Approximate values: calculated results with some random noise added.

For substitutional aluminum on the hafnium site complexed with substitutional tungsten on the hafnium site in monoclinic ordered Hf0.5Zr0.5O2 (Pc, modeled as an ordered alloy) (remark: some electrons of Al_Hf–W_Hf(-4) may be the host's own; Al_Hf–W_Hf(-4) may not be converged; some electrons of Al_Hf–W_Hf(-5) may be the host's own; Al_Hf–W_Hf(-5) may not be converged), approximate r²SCAN gives the charge-state transition level (-4/-5) referenced to the VBM as about 4.5 eV.
Evaluating the energy change on moving the impurity from the main interface site to the Ga site in the bulk of In0.25Ga0.75N for manganese substituted for gallium or indium at the interface between In0.25Ga0.75N and the GaN(0001) substrate (areal density 2.85 × 10¹⁴ cm⁻²) (remark: a nearly equal site gives another shift) with approximate HSE gives -0.02 eV.
Going by approximate r²SCAN, the highest transition-state energy among solute hops for diffusion of cobalt-site vanadium via cobalt vacancies in hcp cobalt metal should be 0.26 eV.
Evaluating the segregation energy from bulk GaN for indium substituted for aluminum or gallium at the interface between AlN and the GaN(0001) substrate (areal density 2.85 × 10¹⁴ cm⁻²) with approximate r²SCAN gives about -0.15 eV.
Estimated band offset shift (In0.5Al0.5As − InP) for scandium substituted for aluminum or indium at the interface between In0.5Al0.5As and the InP(001) substrate (areal density 0.72 × 10¹⁴ cm⁻²) (approximate r²SCAN): 0.0 eV.
In approximate r²SCAN, the highest transition-state energy among solute hops associated with diffusion of silicon-site tin via silicon vacancies in 3C-carborundum (-1 charge state, unpaired electrons: 1) (remark: The final single points moved r2SCAN's barrier by -0.13 eV, so it depends on the k-points, or on which electronic state a run finds; At the lowest form or the saddle a carrier is only weakly bound, and spreads over much of the supercell) is about 4.1 eV.
Within the approximate r²SCAN+rVV10 with HSE06 band edges approximation, the valence-band edge of YScO3 above that of Ca3Ti2O7 for YScO3 (110) [Pnma]/Ca3Ti2O7 (110) [Cmc2_1] takes the value about 0.96 eV.
Evaluating the φBp for a Eu/AlN (0001) Schottky contact (remark: this method failed its lab check) with approximate r²SCAN with HSE06 band edges gives 4.29 eV.
The approximate r²SCAN functional places the charge-state transition level (-3/-4) referenced to the VBM for substitutional carbon on the oxygen site complexed with substitutional calcium on the hafnium site in monoclinic hafnium(IV) oxide at about 3.23 eV.
For the highest transition-state energy among solute hops for Te migration by the vacancy mechanism in Ge (Fd-3m, diamond-cubic, on Ge's site, paired with a vacancy of Ge, charge -2), the approximate r²SCAN value is 0.2 eV.
As for the H interstitial at the interface between Si0.5Ge0.5 and the Ge(001) substrate (areal density 1.55 × 10¹⁴ cm⁻²) (remark: the alloy is an ordered stand-in), the solute segregation energy ΔE_seg referenced to a bulk-like site in Ge with approximate HSE comes out at -0.2 eV.
For substitutional Te on Ge or Si sites at the Ge/Si0.25Ge0.75(001) interface (areal density 1.59 × 10¹⁴ cm⁻²) (remark: the alloy is an ordered stand-in), we find the approximate r²SCAN solute segregation energy ΔE_seg referenced to a bulk-like site in Ge to be -0.08 eV.
Approximate HSE predicts the complex binding energy (neutral defects, positive = bound) for substitutional silicon on the aluminum site complexed with substitutional tellurium on the arsenic site in aluminium arsenide to be about 1.02 eV.
The short answer is that the approximate r²SCAN energy difference ΔE for As-site substitution in the first In0.25Ga0.75As atomic layer, measured from the main interface site for N incorporated on the As sublattice at the In0.25Ga0.75As-on-GaAs(001) interface (areal density 1.56 × 10¹⁴ cm⁻²) is about -0.01 eV.
In this work, the charge-state transition level (+2/+1) referenced to the VBM for substitutional gallium on the aluminum site complexed with a vacant aluminum site in alpha-aluminum(III) oxide (R-3c) (remark: Ga_Al–v_Al(+2) can rearrange into a lower defect; Ga_Al–v_Al(+1) can rearrange into a lower defect; Ga_Al–v_Al can rearrange into a lower defect) at the approximate PBE0 level is 0.59 eV.
Our approximate PBE0 estimate of the charge-state transition level (+1/0) referenced to the VBM for N on O's site next to interstitial Li in wurtzite ZnO (P63mc) is 1.61 eV.
The approximate r²SCAN+rVV10 with HSE06 band edges φBp for Pmmn CuTe(001) on Fm-3m HoN(100) (remark: this method failed a lab check: a barrier's change between two metals on one substrate; 4f levels left out) is -0.11 eV.
